Crystal  Symmetry  Method  r2SCAN high-frequency relative permittivity
NiIn2O5  #1  ML-r²SCAN  7.74